Approximate values from a learned model for known or invented materials (not first-principles results).

crystal	space group	method	bulk elastic modulus [GPa]
Al2Fe10ReSi8B	P-6m2	ML-DFT (r2SCAN)	189
Ti24IrO47	P1	ML-DFT (r2SCAN)	205
Ca3V4Ga2Ni3	R32	ML-DFT (r2SCAN)	78
BeGaBO4	Pc	ML-DFT (r2SCAN)	181